Task: estimate the ML-r2SCAN result for monoclinic CsGe (cesium germanide) (C2/c).
Answer: bulk modulus K 12.9 GPa

Task: estimate the ML-r²SCAN+rVV10 result for rhombohedral Tl3AsSe3 (R3m).
Answer: electron effective mass m* 0.36 m_e